Estimates, from a fitted model

Each compound, then its ML-estimated modulus of rigidity [GPa]
Tc₀.₅Hf₀.₅Ga₄ | 55
NCaGe2 | 44
V₃Si₂ | 120
Ta₀.₁₉₀₄Nb₀.₇₆₁₆B₂ | 220
Mn₂TiGeO₆ | 78
SrLiF3 | 47
SnC | 100
Mg2Ge0.68Si0.32 | 47
Mn₀.₉₅Fe₀.₀₅F₂ | 31
Zr4N3 | 120
Al₂Ag | 31
NbAlFe₂Si₂B | 120
O₇S₂.₇Se₀.₃Si₂Y₄ | 58
CsAu4F13 | 9
Zn₂Pd₂H₂S₂O₁₁ | 26
Pt0.56Se0.44 | 51
Hf5Si2C3 | 130
K₃FeF₆ | 17
Ti₂GaNi | 57
Sc₀.₄Al₀.₆I₃ | 6.0
ZnGa₂SiAs₄ | 46
tetragonal GdAl₀.₅₆Si₁.₄₄ (space group I4₁/amd, tetragonal) | 52
Ga2Fe2SiO8 | 62
Ca₂.₉₉Mg₀.₀₁Sc₁.₉₆Al₀.₀₄Ti₃O₁₂ | 90